Source of all values: a machine-learned model estimating the named method's output, not calculations or measurements. Some random noise has been added.

The ML-estimated HSE06 value of the association energy for neutral defects (positive if bound) for interstitial Al next to interstitial S in diamond-cubic Ge (Fd-3m) is 1.41 eV.
Next is a complex of the copper interstitial and oxygen substituting for nitrogen in BN (F-43m), where ML-estimated HSE06 puts the E_b (> 0 is attractive) for neutral defects at about 1.86 eV.
Turning to the phosphorus-vacancy pair (P_Si–V_Si) in zircon-type hafnium orthosilicate, the ML-estimated HSE06 binding energy (positive if they attract) (between neutral defects) amounts to 4.2 eV.
Next is Nb₂O₅ (111) covered first with 10.9 atoms/nm² of C and then with Bi (0001) (remark: this method failed a lab check: a work of adhesion's change between two substrates), where ML-estimated r2SCAN+rVV10 puts the work of adhesion (energy per area to part the interface into relaxed surfaces, leaving the impurity where the energy is lower) at 0.4 J/m².
With the ML-estimated HSE06 functional, the capture energy (drop in energy on adding one neutral interstitial to the neutral cluster) for a single Na interstitial held at a vacancy decorated with three Se on adjacent substitutional sites in α-germanium works out to about 1.85 eV.
We consider interstitial W sitting between the ZrSi₂ film and the Ge (111) surface (remark: an idealized interface), for which the ML-estimated r2SCAN bulk-to-interface transfer energy (dopant energy at the best interface site minus that in the semiconductor) is -2.7 eV.
